Task: estimate the ML-r²SCAN+U shifted to the HSE06 gap result for Rb2Al2TeAs4O16 (space group P-1).
Answer: long-wavelength birefringence 0.034

Q: What does ML-r²SCAN+U shifted to the HSE06 gap give for Sr₂Y₂CuMnO₈ (space group C2/m)?
A: The long-wavelength birefringence is 0.225.

Task: estimate the ML-r²SCAN shifted to the HSE06 gap result for LiCeO(AsO4) (space group C2/c).
Answer: long-wavelength birefringence 0.171

Q: What does ML-r²SCAN+U shifted to the HSE06 gap give for AlO(OH) (space group Pnma)?
A: The long-wavelength birefringence is 0.031.

Q: What does ML-r²SCAN+rVV10 shifted to the HSE06 gap give for C18H12N2CuO4 (space group C2/m)?
A: The long-wavelength birefringence is 0.39.

Q: What does ML-r²SCAN+rVV10 shifted to the HSE06 gap give for Te₂₂H₃₆CoN₆O₁₂ (space group P1̄)?
A: The long-wavelength birefringence is 0.241.

Q: What does ML-r²SCAN shifted to the HSE06 gap give for Ra2Na2Lu2BO3F9 (space group Cmcm)?
A: The long-wavelength birefringence is 0.028.

Q: What does ML-r²SCAN+rVV10 shifted to the HSE06 gap give for C18H20NiBr4O8 (space group P-1)?
A: The long-wavelength birefringence is 0.272.